Surrogate-model predictions

* rutile TiO2, B at a site normally held by Ti directly beside Ga occupying one Ti site: estimated HSE06 (remark: shallow levels aren't counted) 0/-2 level relative to the VBM 0.7 eV
* Hf0.5Zr0.5O2 in hafnia's polar orthorhombic form, with Hf and Zr in alternate (001) planes, nearest-neighbor pair of an extra, interstitial Be atom and Li replacing a Zr atom: ML-predicted HSE06 (remark: shallow levels aren't counted) transition level above valence band (-1/-3) 5.22 eV
* CaF2 in Fm-3m, Al on Ca's site next to As on Ca's site: ML-HSE06 (remark: shallow levels aren't counted) -3/-4 level, VBM-referenced 9.05 eV
* polar orthorhombic HfO2 in Pca21, nearest-neighbour configuration of F on the O sublattice and the Ag-on-Hf substitution: estimated HSE06 (remark: shallow levels aren't counted) energy of the +2/+1 transition above the valence band top 0.34 eV
* zinc-blende GaAs, I at an As site beside a Ga_As substitution: surrogate HSE06 (remark: shallow levels aren't counted) E(+1/0) − E_VBM 0.26 eV
* diamond cubic Si, Be on the Si sublattice paired with a single Al atom replacing Si at nearest-neighbour distance: ML-HSE06 (remark: shallow levels aren't counted) E(-2/-3) − E_VBM 0.98 eV
* bulk 2H-WS2, Ti atom occupying a W site next to an extra, interstitial Cu atom: estimated HSE06 (remark: shallow levels aren't counted) transition level above valence band (0/-1) 0.18 eV
* ceria (CeO2), Sc on Ce's site next to interstitial Be: ML-HSE06 (remark: shallow levels aren't counted) transition level above valence band (+1/0) 3.34 eV
* cubic Sc2O3, Re on Sc's site next to Ti on Sc's site: estimated HSE06 (remark: shallow levels aren't counted) +1/0 charge-state transition energy above the VBM 4.17 eV
* θ-Al2O3, Ti-on-Al substitution as a nearest neighbour of one C atom in place of a host Al atom: estimated HSE06 (remark: shallow levels aren't counted) thermodynamic +2/+1 level above the valence band 3.32 eV
* zincite (ZnO), P on Zn's site next to Si on Zn's site: estimated HSE06 (remark: shallow levels aren't counted) transition level above valence band (+5/+3) 1.1 eV
* cubic Y2O3 in Ia-3, first-neighbour pair formed by the Li-on-Y substitution and C substituting for Y: ML-predicted HSE06 (remark: shallow levels aren't counted) ε(+3/+2) above the valence band maximum 0.31 eV
* 3C-SiC in F-43m, substitutional germanium on the silicon sublattice beside aluminum on the silicon site: surrogate HSE06 (remark: shallow levels aren't counted) transition level above valence band (0/-1) 0.26 eV
* A-type La2O3, 1NN complex of Y occupying one La site with substitutional C on the La site: estimated HSE06 (remark: shallow levels aren't counted) +2/+1 thermodynamic level (from VBM) 0.68 eV
* diamond, N on C's site next to Te on C's site: estimated HSE06 (remark: shallow levels aren't counted) transition level above valence band (0/-1) 4.31 eV
* germanium, In on the Ge site next to Zn on the Ge site: surrogate HSE06 (remark: shallow levels aren't counted) -2/-3 charge-state transition energy above the VBM 0.61 eV